Machine-learning estimates, not calculations

According to ML-estimated HSE06, the complex formed by a fluorine-for-arsenic substitution and a titanium-for-gallium substitution in ZB gallium(III) arsenide has a binding energy (positive if they attract) (Fermi level at mid-gap) of 0.74 eV. According to surrogate HSE06, Ni on Hf's site next to interstitial F in monoclinic HfO2 in P21/c has a binding energy (positive if they attract) (Ni_Hf(0) + F_i(-1) → Ni_Hf–F_i(-1)) of 0.95 eV. According to ML-estimated HSE06, the complex formed by a hafnium-for-silicon substitution and an iodine-for-oxygen substitution in quartz (silicon dioxide) in P3_221, trigonal has a binding energy (positive if they attract) (Hf_Si(0) + I_O(0) → Hf_Si–I_O(0)) of 0.81 eV. According to ML-predicted HSE06, the complex formed by a carbon-for-oxygen substitution and a fluorine interstitial defect in alpha-aluminum oxide has a binding energy (positive if they attract) (C_O(+4) + F_i(+1) → C_O–F_i(+5)) of 4.03 eV. At the ML-HSE06 level, Hf on Y's site next to Zn on Y's site in cubic Y2O3 in Ia-3 shows a binding energy (positive if they attract) (Hf_Y(+1) + Zn_Y(+1) → Hf_Y–Zn_Y(+2)) of 0.08 eV. At the ML-HSE06 level, the complex formed by an arsenic-for-silicon substitution and a chlorine-for-silicon substitution in 4H-silicon carbide in P6_3mc, hexagonal shows a binding energy (positive if they attract) (As_Si(+1) + Cl_Si(+2) → As_Si–Cl_Si(+3)) of -0.65 eV. According to ML-HSE06, the complex formed by substitutional silver and a vanadium interstitial defect in c-silicon has a binding energy (positive if they attract) (Ag_Si(-1) + vanadium_i(0) → Ag_Si–vanadium_i(-1)) of 1.91 eV. According to estimated HSE06, the complex formed by a vacancy on the gallium sublattice and interstitial nitrogen in wurtzite gallium(III) nitride in P6_3mc, hexagonal has a binding energy (positive if they attract) (v_Ga(-1) + N_i(+1) → v_Ga–N_i(0)) of 4.23 eV.